Neural-network predictions for known or invented materials (not simulated directly).

Q: What does ML-r2SCAN+rVV10 give for the As–Bi exchange defect in Bi3As5Se13 [No. 75] (charge: 0)?
A: The swap energy ΔE_swap for two nearby atoms is 0.11 eV.

Task: estimate the ML-r2SCAN meta-GGA result for the Pd–Bi exchange defect in Bi3Pd5 [No. 63] (charge: 0).
Answer: swap energy ΔE_swap for two nearby atoms 1.52 eV